Machine-learning estimates for known or invented materials.

Calculations on orthorhombic Al4ZnCd3O10 (space group Pca2_1, No. 29) with ML-DFT-r2SCAN yield a static dielectric constant κ of 9.
Calculations on orthorhombic TaCrLa2O7 (space group Imma, No. 74) with ML-r²SCAN+U and HSE06 yield a static dielectric constant κ of 29.
Calculations on rhombohedral Pd3Ba2O8 (space group R-3m, No. 166) with ML-DFT-r2SCAN yield a static dielectric constant κ of 12.
Calculations on orthorhombic MnTl3Cl6 (space group Cmmm, No. 65) with ML-r²SCAN+rVV10 and HSE06 yield a static dielectric constant κ of 14.